Estimates, from a fitted model

For each compound: ML-estimated bandgap [eV]; ML-estimated thermal conductivity κ [W/(cm K)]; ML-estimated Debye temperature Θ_D [K]; ML-estimated ε_0
BiHgCsSe3 | 1.41 0.00300 120 20.3
wurtzite-derived N4WZn3 | 2.73 0.116 430 12.3
NaGaSe2 | 2.93 0.0162 210 11.9
InAs0.92Sb0.08 (space group #186) | 0.38 0.068 240 15.7
Nb2PdSe2S4 | 0.76 0.068 240 15.6
AlBeBa3BrO5 | 5.40 0.0143 310 11.2
LiGdSeO | 3.59 0.0282 300 16.9
HgBa2P2 (space group #14) | 0.99 0.0113 200 19.1
Te0.98Se0.02O3 | 3.14 0.230 530 14.3
TaHfN3 | 1.70 0.069 470 66
AlP0.64Sb0.36 | 1.83 0.186 400 10.9
CuGa0.05In0.95Te2 | 1.00 0.0381 200 12.3
K2.82Tl0.18BiS3 (space group #198) | 2.08 0.0065 180 11.4
PbTi0.06Ru1.94O6 | 0.40 0.0415 310 34.1
PbTe0.08Se0.92 | 0.19 0.0132 170 293
Ga0.6Sb1.4Te0.15 | 0.53 0.0231 230 25.0